Estimates for ideal, clean interfaces

{"formula": "film of Nb2GaC(0001) on LaVO4(010)", "xc": "ML-estimated r2SCAN+rVV10", "remark": "this method failed a lab check: work of separation", "work of separation per unit area [J m-2]": 2.07}
{"formula": "film of ZnGa2O4(100) on NaBr(100)", "xc": "ML-estimated r2SCAN+rVV10", "work of separation per unit area [J m-2]": 0.78}
{"formula": "Tl(0001) on anti-CdI2-type Ta2C(01−12)", "xc": "ML-estimated r2SCAN+rVV10", "remark": "this method has passed no lab check, and failed one on pairs that react", "interface separation energy [J m-2]": 2.09}
{"formula": "film of Cr5B3(101) on Nb(110)", "xc": "ML-estimated r2SCAN+rVV10", "work of separation per unit area [J m-2]": 5.47}
{"formula": "film of TbAs(100) on RuO2(100)", "xc": "ML-estimated r2SCAN+rVV10", "work of separation per unit area [J m-2]": 2.1}
{"formula": "Pm-3m YPd3(100) on Fm-3m NdSe(100)", "xc": "ML-estimated r2SCAN+rVV10", "work of separation per unit area [J m-2]": 2.54}
{"formula": "film of Co2MnSi(110) on YF3(010)", "xc": "ML-estimated r2SCAN+rVV10", "remark": "this method failed a lab check: work of separation", "work of separation per unit area [J m-2]": 0.38}
{"formula": "film of Zr5Al3C(10-10) on TbAs(100)", "xc": "ML-estimated r2SCAN+rVV10", "work of separation per unit area [J m-2]": 1.83}